Rough figures, taken from calculations and perturbed at random

## monoclinic ZrO2 in P21/c, C_O-La_Zr pair
approximate HSE06 results
-1/-3 thermodynamic level below the CBM: 1.73 eV

## bulk 2H-WSe2, vacancy left by a missing W atom and substitutional Cl on the Se site side by side
approximate HSE06 results
remark: Cl_Se–v_W(-3) may not be converged; at or just beyond a band edge in HSE06
ε(-2/-3) measured down from the conduction band edge: 0.12 eV

## zircon-type HfSiO4, F_O-P_Si complex
approximate HSE06 results
remark: some electrons of F_O–P_Si(-6) may be the host's own; F_O–P_Si(-6) may not be converged; the host may rearrange around F_O–P_Si(-6)
charge transition level (-4/-6) below the conduction band minimum: 0.41 eV

## alpha-Al2O3, vacant Al site and a single Cl atom replacing O on neighbouring sites
approximate HSE06 results
remark: Cl_O–v_Al can rearrange into a lower defect
transition level below conduction band (-1/-2): 6.03 eV

## Ge-I, V_Ge vacancy
approximate HSE06 results
charge transition level (0/-1) below the conduction band minimum: 0.39 eV